ML estimates for known or invented materials

orthorhombic Pd6Ru2Al (space group Immm, no. 71) was studied in ML-r2SCAN, where its interband imaginary permittivity ε″ at 1.25 eV equals 50.5.
Within ML-r2SCAN, YCu6Zn6 (space group Immm) is found to have an interband imaginary permittivity ε″ at 1.25 eV of 32.8.